Machine-learning estimates, not calculations

cubic CoSi2(111) on a hexagonal Ru(0001) substrate
functional: surrogate r2SCAN+rVV10
work of separation: 4.41 J/m2

Tl(0001)–LiCl(001) (rock salt type) interface
functional: surrogate r2SCAN+rVV10
remark: this method failed a lab check: a work of adhesion's change between two substrates
work of separation: 0.31 J/m2

tetragonal Fe2B(101) on a hexagonal TaB2(0001) substrate
functional: surrogate r2SCAN+rVV10
work of separation: 4.91 J/m2

tetragonal TaMoN(001) on a hexagonal TiSe(10-10) substrate
functional: surrogate r2SCAN+rVV10
work of separation: 0.96 J/m2

cubic Li2S(111) on a trigonal La2O2S(0001) substrate
functional: surrogate r2SCAN+rVV10
work of separation: 1.32 J/m2

α-Ti2Se(110) on a t-HfO2(101) substrate
functional: surrogate r2SCAN+rVV10
remark: this method failed a lab check: work of separation
work of separation: 2.18 J/m2

I4/mcm Ta2Si(112) on P42/mnm GeO2(101)
functional: surrogate r2SCAN+rVV10
remark: this method failed a lab check: work of separation
work of separation: 3.28 J/m2

I4/mmm In(101) on R-3m Ba3Nb2O8(0001)
functional: surrogate r2SCAN+rVV10
remark: this method failed a lab check: work of separation
work of separation: 0.5 J/m2